Neither calculated nor measured, every value below is a machine-learned model's estimate of what the named method would find. Some random noise has been added.

Property: pair dissociation energy (energy needed to split the neutral pair into isolated neutral defects); system: the nearest-neighbour configuration of the W_B substitutional defect and F at a site normally held by N in BN (F-43m); ML-HSE06 value: 0.4 eV.
For a complex of Ca at a site normally held by W and the Ca_W substitutional defect at nearest-neighbour separation in monolayer WS2, the pair stabilization energy (energy saved by combining two neutral defects into a neutral complex) at the ML-HSE06 level of theory is 0.1 eV.
In the ML-HSE06 description of an extra Zn atom between lattice sites adjacent to one W atom in an interstitial position in SnO2 (P42/mnm), the defect-pair binding energy (all species neutral, positive for attraction) is about -0.38 eV.
For an interstitial S atom paired with an extra Ti atom between lattice sites at nearest-neighbour distance in ZnTe (F-43m), the ML-HSE06 defect binding energy (pair and separate parts all uncharged, positive means bound) is 2.2 eV.
Result for the nearest-neighbour configuration of Cd at a site normally held by Be and Zr occupying one Be site in wurtzite BeO, ML-HSE06 level, binding energy (drop in energy from two distant neutral defects to one neutral pair): about 0.7 eV.
ML-HSE06 defect-pair binding energy for the nearest-neighbour configuration of the Mn interstitial and Au at an interstitial site in cubic BN (remark: all defects neutral): about 3.76 eV.
For the Sn_Ti substitutional defect as a nearest neighbour of a single Ag interstitial in TiO2 (P42/mnm), the ML-HSE06 binding energy (cost of moving the two defects far apart, all species neutral) is 0.3 eV.
If you need the neutral-state binding energy for an interstitial S atom paired with the Mn interstitial at nearest-neighbour distance in rhombohedral LaAlO3, ML-HSE06 gives 3.2 eV.
Method: ML-HSE06; property: pair binding energy (energy of the isolated neutral defects minus that of the neutral pair); structure: the first-neighbour pair formed by one Si atom in place of a host Sn atom and a single Sn vacancy in SnO; value: 1.8 eV.
The ML-HSE06 functional places the pairing energy (isolated neutral defects minus neutral pair, positive if bound) for a pair of adjacent defects in TiO2 (P42/mnm) comprising one Te atom in place of a host O atom and H at an interstitial site at about -1.10 eV.
For cuprite Cu2O with Te at a site normally held by O sitting right next to interstitial C, the defect-pair binding energy (all species neutral, positive for attraction) expected from ML-HSE06 is -0.1 eV.
Result for As on the O sublattice as a nearest neighbour of Br on the O sublattice in β-Ga2O3, ML-HSE06 level, pair dissociation energy (energy needed to split the neutral pair into isolated neutral defects): 0.6 eV.
The ML-HSE06 functional places the pairing energy (isolated neutral defects minus neutral pair, positive if bound) for one Au atom in an interstitial position in the first coordination shell of an extra Ti atom between lattice sites in tetragonal SrTiO3 at 1.84 eV.
The ML-HSE06 data give the binding energy (cost of moving the two defects far apart, all species neutral) for one Zn atom in an interstitial position directly beside As occupying one O site in In2O3 (Ia-3) as 1.63 eV.
